Estimated by a model fitted to DFT

I4/mmm SrGa4(112)/P6/mmm TaB2(10-12) by ML-estimated r²SCAN+rVV10 => work of separation 2.67 J/m²
Fd-3m ScNi2(110)/P63/mmc Mg(0001) by ML-estimated r²SCAN+rVV10 => work of separation 2.64 J/m²
Pm-3n Nb3Pt(110)/P-6m2 InSe(0001) by ML-estimated r²SCAN+rVV10 (remark: this method failed a lab check: work of separation) => work of separation 2.26 J/m²
P63/mmc Zr(0001) on Fd-3m HfMo2(100) by ML-estimated r²SCAN+rVV10 => work of separation 4.36 J/m²
P4/mbm V3B2(201)/P-6m2 WC(10-10) by ML-estimated r²SCAN+rVV10 => work of separation 5.58 J/m²
Pnma SnSe(100)/R3c BiAlO3(11-20) by ML-estimated r²SCAN+rVV10 => work of separation 0.66 J/m²
Pnma Cr3C2(100)/Fm-3m Rh(100) by ML-estimated r²SCAN+rVV10 => work of separation 5.08 J/m²
I4/mmm TiAl3(112)/I4/mcm Zr2Si(101) by ML-estimated r²SCAN+rVV10 => work of separation 3.02 J/m²
Fd-3m HfMo2(100)/P63/mmc NiSb(10-10) by ML-estimated r²SCAN+rVV10 => work of separation 3.78 J/m²
Fm-3m Al(111)/Pm-3m HoRh(100) by ML-estimated r²SCAN+rVV10 => work of separation 4.04 J/m²
P-42m AgIn5Se8(001)/C2/c Ba2ZnO3(001) by ML-estimated r²SCAN+rVV10 => work of separation 0.7 J/m²
P-62m Pt2Ge(11-21)/R-3m LiCoO2(0001) by ML-estimated r²SCAN+rVV10 (remark: this method failed a lab check: work of separation) => work of separation 1.12 J/m²